# Estimates from a network trained on simulations for real and hypothetical materials

At the ML-HSE06+SOC level, the In0.8125Al0.125Ga0.0625As–InN heterointerface grown on InP(110) (remark: this method failed a lab check) shows a VBO (In0.8125Al0.125Ga0.0625As relative to InN) of 0.09 eV.
According to ML-r2SCAN+rVV10, V2PdSe6 in C2/m has a bulk modulus B of 40.9 GPa.